# Predictions of a model fitted to DFT for materials that may not exist (not calculations)

When Sr3Ga3N5 (space group P31) is calculated with ML-r2SCAN (remark: without LO-TO splitting), the highest-frequency Γ mode without LO–TO splitting is 707 cm⁻¹.